Machine-learning estimates, not calculations

ML-r2SCAN+rVV10 run on Im-3m Ta (100) covered by Fd-3m Pd13Te3 (100) finished: separation work = 5.45 J m⁻²
ML-r2SCAN+rVV10 run on P41212 Ti5Si4 (101) covered by P-3m1 Co2AlSi2 (11-20) finished: separation work = 3.25 J m⁻²
ML-r2SCAN+rVV10 run on zinc blende-structured SiC (110) covered by Al (111) (remark: this method failed its lab check) finished: ideal work of separation (W_sep) = 2.59 J m⁻²
ML-r2SCAN+rVV10 run on P63/mmc Ti(10-11) on Pm-3m PrMg(100) finished: separation work = 2.58 J m⁻²
ML-r2SCAN+rVV10 run on P-3m1 PtSe2(0001) on Fm-3m Ag(111) finished: separation work = 0.98 J m⁻²
ML-r2SCAN+rVV10 run on P4/nmm HfSiS (001) covered by Fd-3m ScNi2 (111) finished: separation work = 1.89 J m⁻²
ML-r2SCAN+rVV10 run on P63mc CdS (10-10) covered by Fm-3m PbS (100) finished: separation work = 0.48 J m⁻²
ML-r2SCAN+rVV10 run on Fd-3m LiZn (110) covered by Pm-3n Nb3Pt (110) finished: separation work = 3.07 J m⁻²
ML-r2SCAN+rVV10 run on P-3m1 Zr5Te6(11-20) on Fm-3m PbS(111) (remark: this method failed a lab check: work of separation) finished: separation work = 0.83 J m⁻²
ML-r2SCAN+rVV10 run on CuZn(110) on Si3N4(10−10) (β-silicon nitride structure) (remark: this method failed its lab check) finished: ideal work of separation (W_sep) = 1.56 J m⁻²
ML-r2SCAN+rVV10 run on Pm-3m TiRu (100) covered by Pnma Fe3C (110) finished: separation work = 4.51 J m⁻²
ML-r2SCAN+rVV10 run on P63/mmc TlInS2(0001) on Pnma TlF3(101) finished: separation work = 0.92 J m⁻²
ML-r2SCAN+rVV10 run on Fm-3m VN (100) covered by Pm-3m VIr3 (111) finished: separation work = 2.65 J m⁻²
ML-r2SCAN+rVV10 run on Fd-3m Mg2GeO4 (110) covered by P-6m2 MoC (10-10) (remark: this method failed a lab check: work of separation) finished: separation work = 1.33 J m⁻²
ML-r2SCAN+rVV10 run on Pnma Nb2C(201) on P6/mmm TaB2(10-11) finished: separation work = 3.64 J m⁻²
ML-r2SCAN+rVV10 run on P63/mmc TiSe(10-10) on P213 RuGe(100) (remark: this method failed a lab check: work of separation) finished: separation work = 1.93 J m⁻²
ML-r2SCAN+rVV10 run on R-3m RbLuSe2 (10-11) covered by P-3m1 Sm2O2Se (01-11) finished: separation work = 0.56 J m⁻²
ML-r2SCAN+rVV10 run on P42/mnm SnO2 (100) covered by Cmmm Ta5B6 (010) (remark: this method failed a lab check: work of separation) finished: separation work = 2.32 J m⁻²
ML-r2SCAN+rVV10 run on B-terminated ZrB2 (0001) covered by CuZn (110) (remark: this method has passed no lab check, and failed one on pairs that react) finished: ideal work of separation (W_sep) = 3.66 J m⁻²
ML-r2SCAN+rVV10 run on P-6m2 ZrTe (11-20) covered by Pm-3m AuZn (111) finished: separation work = 1.76 J m⁻²
ML-r2SCAN+rVV10 run on R-3 BiI3 (0001) covered by Pm-3m NdZn (110) (remark: this method failed a lab check: work of separation) finished: separation work = 1.03 J m⁻²
ML-r2SCAN+rVV10 run on I4/mmm La2O2Te (103) covered by P63/mmc Mg (10-10) (remark: this method failed a lab check: work of separation) finished: separation work = 0.76 J m⁻²
ML-r2SCAN+rVV10 run on Pnma ZrGe(110) on Cmce BaSiN2(010) (remark: this method failed a lab check: work of separation) finished: separation work = 0.77 J m⁻²
ML-r2SCAN+rVV10 run on P42/mnm V8N(110) on I4/mmm Mn2Au(001) finished: separation work = 4.02 J m⁻²